Task: estimate the ML-DFT (r2SCAN) result for Ca₃TeO₆ (tricalcium tellurate) (R3̄, #148).
Answer: S-wave velocity VS 3.55 km s⁻¹

Task: estimate the ML-DFT (r2SCAN) result for RhTbSr₃O₆ (R3̄c, #167).
Answer: S-wave velocity VS 3.14 km s⁻¹

Q: What does ML-DFT (r2SCAN) give for K2AlF5·H2O (Cmcm)?
A: The S-wave velocity VS is 2.55 km s⁻¹.

Q: What does ML-r2SCAN+rVV10 give for W2TeSeS2 (P3m1)?
A: The S-wave velocity VS is 2.11 km s⁻¹.